ReRbO4 (C2/m) by ML-r²SCANh => enthalpy of formation -1.99 eV atom⁻¹
Co2Rh3 (C2/m) by ML-r2SCAN => enthalpy of formation 0.06 eV atom⁻¹